Predictions of a model fitted to DFT for materials that may not exist

ML-DFT (r2SCAN) run on Na2NiF6 (P63mc), temperature: 300 finished: r2SCAN-BTE orientationally averaged lattice thermal conductivity at 300 K in the isotopically pure limit = 1.2 W/mK
ML-r²SCAN+rVV10 run on cubic SnGeBrF3 (P2_13) finished: formation enthalpy = -1.9 eV/atom
ML-DD-RSH-CAM run on TaO(AsO4) (Pnma), As on O's site (remark: further charges may be stable) finished: charge-state transition level (-/0) referenced to the VBM = 4.7 eV
ML-r²SCAN with HSE06's shift run on amorphous Si47N43Y10 oxide (remark: a learned potential made the glass; this method failed a lab check) finished: predicted E_g (Tauc) = 4.9 eV
ML-hybrid DFT (HSE06) run on triclinic MgZn2CdAs2PC (P-1), V_{Cd} (remark: further charges may be stable) finished: charge-state transition level (0/+) referenced to the VBM = 0.1 eV
an ML model of the study of adsorption in HSE06 (starting from r²SCAN's structures) run on Y3BC3 (Cmcm), (021) surface finished: O adsorption energy (HSE06) = -1.5 eV
ML-DFT (r2SCAN) run on tetragonal Li6Zr3Ni4Sb4P2 (I-42m) finished: predicted E_g = 0.6 eV
ML-r²SCAN with HSE06 band edges run on cubic Ca4P6ON12 (I-43m), N_{Ca} (remark: further charges may be stable) finished: charge-state transition level (0/+) referenced to the VBM = 1.1 eV
ML-DFT (r2SCAN) run on non-crystalline Si72Ni28 (remark: a learned potential made the glass) finished: formation energy relative to the pure elements = 0.0 eV/atom
ML-DFT (r2SCAN) run on Sc2V3Ge4 (Pnma), (001) surface finished: workfunction = 4.1 eV
ML-HSE06 + SOC run on Ga0.1875Al0.8125Sb/indium antimonide heterojunction, pseudomorphic on In0.625Al0.375Sb(001) (remark: this method failed a lab check) finished: E_v(Al0.8125Ga0.1875Sb) - E_v(InSb) = -0.3 eV
ML-DFT (r2SCAN) run on tetragonal BaEuCu2Se2F2 (P4mm) finished: CBM effective mass = 0.4 m₀
ML-r²SCAN+rVV10 with HSE06 band edges run on film of magnesium oxide (100) (Fm-3m) on barium trisulfide (001) (P-42_1m) finished: E_v(MgO) - E_v(BaS3) = 0.4 eV
ML-r²SCAN+rVV10 run on monoclinic C8H6O5Pb (P2_1/c) finished: formation enthalpy = -0.6 eV/atom
ML-r²SCAN+rVV10 run on BL Nb2PdTe6 (remark: this method failed a lab check) finished: ideal work of separation = 0.36 J/m2
ML-DFT (PBEsol) run on orthorhombic Cu6AuZn5 (Immm) finished: shear modulus μ = 40 GPa
ML-DFT (r2SCAN) run on monoclinic Ac(OH)2Cl (P2_1/m), (001) facet finished: E_surf = 0.3 J/m2
ML-hybrid DFT (HSE06) run on orthorhombic Cu2Te5Au3 (Pmmm) finished: predicted E_g = 0.0 eV
ML-r²SCAN on a learned potential's paths run on tetragonal Y8Zn3GaRh6 (P4_1), V_{Zn} migration, path: the easiest finished: activation energy for migration = 1.2 eV
ML-RPBE run on hexagonal SmCuRh (P-6m2), (10-11) facet finished: E_ads(H) from RPBE = -0.5 eV
ML-DFT (r2SCAN) run on rhombohedral Be4GeC3 (R-3m), (10-14) facet finished: VBM depth below vacuum = 3.9 eV
ML-DFT (r2SCAN) run on hexagonal YCu3Be2 (P6/mmm) finished: K_0 = 117 GPa
ML-DFT (r2SCAN) run on Ba3RaSb2O9 (P-3m1) finished: formation enthalpy = -2.4 eV/atom
ML-r²SCAN+rVV10 with HSE06 band edges run on sodium tantalate (001) (orthorhombic perovskite type)/cobalt (0001) interface finished: φ_Bn = 0.3 eV
ML-r²SCAN+rVV10 run on amorphous Bi21S51Zr28 (remark: a learned potential made the glass) finished: Young's modulus = 50 GPa
ML-hybrid DFT (HSE06) run on monoclinic CuCdAlS3 (Cm), (010) facet, from the bulk band edges finished: VBM depth below vacuum = 5.7 eV
ML-DFT (r2SCAN) run on tetragonal Na2Cu2TiSe4 (P4_2/mcm), temperature: 300 K finished: monoisotopic lattice thermal conductivity = 1.1 W/mK
ML-r²SCAN+rVV10 with HSE06 band edges run on BiScTe3 (R3m), interstitial H, in the growth that favours it most (remark: further charges may be stable) finished: ΔH_f (E_F = E_VBM + E_g/2) = 1.7 eV
ML-DFT (r2SCAN) run on orthorhombic Fe8CuN6 (Pbcm), (210) facet finished: workfunction = 4.6 eV
ML-r²SCAN+rVV10 run on triclinic Ba7Al8Si7TeH8 (P1), (201) facet finished: VBM depth below vacuum = 3.8 eV
ML-DFT (r2SCAN) run on amorphous Si66B17Ta13Zr4 oxide (remark: a learned potential made the glass) finished: static relative permittivity ε_r = 5.1
ML-r²SCAN+U run on triclinic Y5FeI3O16 (P-1) finished: CBM effective mass = 2.3 m₀